Estimates, from a fitted model

# ML-estimated minimum direct gap [electron volts]; ML-estimated thermal conductivity λ [W/(m K)]; ML-estimated band gap [eV]
orthorhombic KCe2Br7 (#62): 3.1 0.67 3.6
Cs1.9Tl0.1Ti2S9: 2.1 0.86 1.7
trigonal SiS1.5O0.5 (#154): 5.1 3.47 5.0
Ba2La9Nb4AsO27: 4.2 1.11 3.7
BrCKOS: 4.3 0.92 4.0
FeSb6Pb3.9Cs0.1S14: 1.1 0.65 1.1
Sr0.96Eu0.04S: 3.3 5.2 3.5
NiAl2S4: 1.8 4.49 1.5
Al0.8Cu1.2Se2.01: 1.7 3.32 2.0
Ti2Sb2O7: 3.4 1.85 3.0
CoCe2Ho2O7: 2.2 2.47 2.3
Dy0.9Sm0.1MnO3: 1.7 2.48 1.3
Ge0.9In0.1Se: 1.3 0.89 1.3
Si(HgS2)2: 2.6 0.72 2.5
GeP2H16C6Se2: 3.8 1.94 3.4
Ga1.08In0.92Se3: 2.3 1.06 2.2
orthorhombic DyBiO3 (#62): 3.5 1.37 2.8
EuSe3: 0.9 2.49 0.8
Cd2Si: 1.1 7.4 0.51
Ba2BNbO6: 4.1 2.30 3.5
IrSnO3: 1.3 13.6 1.3
TlFe5Cl11: 2.9 1.24 3.5
Tl12InSe3I9: 2.0 0.284 1.9
rhombohedral Sr2GdNbO6 (#148): 4.8 2.30 4.0
EuHfN2: 1.3 8.1 1.2
N9.75C3.25H6Se12: 2.6 1.97 2.5
BaZnCr2S5: 1.8 1.05 1.5
LiZn2Cd4InS8: 3.0 2.66 2.7
LiAl2SbTe2: 2.1 4.81 2.0
Ge4S3Se: 1.5 1.46 1.5
La1.78Yb0.22S3: 1.8 1.33 2.2
Ca5V4F30: 5.3 2.06 3.9